Machine-learning estimates for real and hypothetical materials (not first-principles results):

Task: estimate the ML-r2SCAN+rVV10 result for tetragonal CuAl2(110) grown on tetragonal Ba3SiO5(112) (remark: this method failed a lab check).
Answer: work of separation 0.97 J/m²

Task: estimate the ML-r2SCAN+rVV10 result for Fm-3m Al(110) on Imm2 Cu2GeTe3(010) (remark: this method failed a lab check).
Answer: work of separation 0.97 J/m²

Q: What does ML-r2SCAN+rVV10 give for orthorhombic YCuS2(100) grown on hexagonal MoSe2(0001) (remark: this method failed a lab check)?
A: The work of separation is 0.28 J/m².

Q: What does ML-r2SCAN+rVV10 give for rhombohedral Sr3P2O8(01-12) grown on cubic Rb2S(110) (remark: this method failed a lab check)?
A: The work of separation is 0.70 J/m².

Task: estimate the ML-r2SCAN+rVV10 result for tetragonal ZrSiO4(110) grown on orthorhombic FeAs2(010) (remark: this method failed a lab check).
Answer: work of separation 0.54 J/m²

Q: What does ML-r2SCAN+rVV10 give for cubic Nb(110) grown on monoclinic Zn3Mo2O9(001) (remark: this method failed a lab check)?
A: The work of separation is 2.77 J/m².

Q: What does ML-r2SCAN+rVV10 give for cubic GaSb(110) grown on trigonal PtS2(0001), coincidence cell 2 (remark: this method failed a lab check)?
A: The work of separation is 0.26 J/m².

Q: What does ML-r2SCAN+rVV10 give for rhombohedral KErS2(10-14) grown on hexagonal NbSe2(0001) (remark: this method failed a lab check)?
A: The work of separation is 0.40 J/m².

Task: estimate the ML-r2SCAN+rVV10 result for R-3m CuFeO2(01-12) on P42/mnm TiO2(110), fit 2 (remark: this method failed a lab check).
Answer: work of separation 0.90 J/m²

Q: What does ML-r2SCAN+rVV10 give for orthorhombic LaLuO3(100) grown on cubic LaAlO3(110) (remark: this method failed a lab check)?
A: The work of separation is 3.14 J/m².

Q: What does ML-r2SCAN+rVV10 give for cubic PrMg(111) grown on orthorhombic BiInO3(110) (remark: this method failed a lab check)?
A: The work of separation is 3.71 J/m².

Q: What does ML-r2SCAN+rVV10 give for orthorhombic MoP2(111) grown on cubic La(110) (remark: this method failed a lab check)?
A: The work of separation is 3.03 J/m².